compound & functional & remark & conduction-edge offset (barrier for electrons) [eV] \\
\hline
a-Hf2La2O7/4H-SiC gate stack & ML-r²SCAN with hybrid band edges & a learned potential made the glass; this method failed a lab check & 0.54 \\
amorphous Ti0.6Mg0.4O1.6 on monolayer MoTe2 & ML-r²SCAN with hybrid band edges & a learned potential made the glass; this method failed a lab check & 0.94 \\